Formula  Symmetry  Case  Method  Remark  Result
LiYAu  Cmcm  (201) face  ML-r2SCAN+rVV10  -  work function Φ 3.28 eV
SnGeCl4  C2/m  -  ML-r2SCAN+rVV10  -  hole effective mass 1.40 m0
Pd(001) on TaN(11−20) (ε-TaN structure)  -  -  ML-r2SCAN+rVV10  this method failed a lab check  work of separation W_sep 2.69 J/m^2
Cs₄Rb₁₂Mg₁₅Br₁₆Cl₃₀  I4mm  -  ML-r2SCAN+rVV10  -  hole effective mass 3.4 m0
P-421m BaSe3(100) on Pmn21 AgCu2PS4(110)  -  -  ML-r2SCAN+rVV10  this method failed a lab check  work of separation W_sep 0.42 J/m^2
Ca₄Mg₃Al  P4/mmm  (103) face  ML-r2SCAN meta-GGA  -  surface energy 0.69 J/m^2
Ba₂CuAuN  P4/mmm  -  ML-r2SCAN, from the Fermi surface  -  mean plasma energy ħω_p 3.66 eV
Zr₆TiAl₅  Immm  -  ML-r2SCAN meta-GGA  -  predicted energy gap 0.00 eV
a-Ag–Ge–Te (69 at.% Ag, 20 at.% Ge and 11 at.% Te)  -  -  ML-r2SCAN+rVV10  a learned potential made the glass  ΔE_form 0.14 eV/atom
amorphous Hf61Ba23Al16 oxynitride with 65% N  -  -  ML-r2SCAN+rVV10  a learned potential made the glass  ΔE_form -2.21 eV/atom
P63/mmc Tc(0001) on Cmm2 V2MoO8(010)  -  -  ML-r2SCAN+rVV10 with HSE06 band edges  this method failed a lab check  n-type Schottky barrier -0.17 eV
Ca₃Zn₂CoO₆  P3m1  Si_{Zn}  ML-r2SCAN with HSE06 band edges  further charges may be stable  trap level Et − Ev (0/-) 3.44 eV
junction between MgSe and In₀.₇₅Ga₀.₂₅P, coherently strained to (110)-oriented GaAs  -  -  ML-HSE06+SOC  this method failed a lab check  valence band step from In₀.₇₅Ga₀.₂₅P to MgSe -1.38 eV
Hg in Al at 550 K  -  -  ML-r2SCAN meta-GGA  -  intergranular segregation free energy -0.44 eV
Bi₃Al₅O₁₂  Ia-3d  Si_{Al}  ML-r2SCAN with HSE06 band edges  further charges may be stable  trap level Et − Ev (+/0) 3.93 eV
film of Rh₃Pd on a-Al₂O₃  -  -  ML-r2SCAN meta-GGA  a learned potential made the glass; this method failed a lab check  effective metal work function 4.87 eV
TlAu₃O₂  P-3m1  -  ML-r2SCAN and r2SCAN+rVV10  -  static dielectric constant κ 13.1
K₆Zn₃Si₄S₁₅  R-3  -  ML-HSE06 hybrid DFT  -  predicted energy gap 3.61 eV
Sb₂Ca₃  P-1  Sb_{Ca}, optimal growth conditions for forming the defect  ML-r2SCAN+rVV10 with HSE06 band edges  further charges may be stable  formation energy (EF = Eg/2) 1.85 eV
junction between Ge and In₀.₃₁₂₅Al₀.₁₈₇₅Ga₀.₅P, coherently strained to (001)-oriented Al₀.₃₁₂₅Ga₀.₆₈₇₅As  -  -  ML-HSE06+SOC  this method failed a lab check  conduction band step from Ge to In₀.₃₁₂₅Al₀.₁₈₇₅Ga₀.₅P 0.21 eV
AcHf₃Al₃₂Ru₆  I4/mmm  -  ML-r2SCAN meta-GGA  -  formation energy per atom -0.49 eV/atom
(SF3)(BF4)  I222  (301) surface  ML-r2SCAN+rVV10  -  surface energy 0.10 J/m^2
Sc₃Ir₂  I4/mmm  (101) face  ML-r2SCAN meta-GGA  -  work function Φ 3.20 eV
NTaO₅  C2/c  -  ML-r2SCAN meta-GGA  -  hole effective mass 3.4 m0
a-SiCN (atomic ratio Si:C:N = 18:66:16, 1.827 g/cm3)  -  -  ML-r2SCAN+rVV10  a learned potential made the glass  Young's modulus E 127 GPa
ScAl₃O₆  C2/c  V_{Sc}  ML-r2SCAN with HSE06 band edges  further charges may be stable  trap level Et − Ev (+/0) 0.89 eV
Fe₃GaAs₂  Fmmm  -  ML-r2SCAN meta-GGA  -  intraband plasma frequency 2.34 eV
a-Ag–Sb–Se (21 at.% Ag, 10 at.% Sb and 69 at.% Se)  -  -  ML-r2SCAN+rVV10  a learned potential made the glass  mass density ρm 5.71 g/cm3
Mn3Al2V3Zn15W3  Pbam  -  ML-r2SCAN meta-GGA  -  predicted energy gap 0.00 eV
Ge₄SbS₁₀  I4/m  -  ML-r2SCAN meta-GGA  -  formation energy per atom -0.27 eV/atom
Gd₂Hf₃CuTe₂Se₂O₁₉  P-1  -  ML-r2SCAN meta-GGA  -  predicted energy gap 1.59 eV
HfSc₂Ta₂NbN₆  P1  -  ML-r2SCAN meta-GGA  -  predicted energy gap 0.00 eV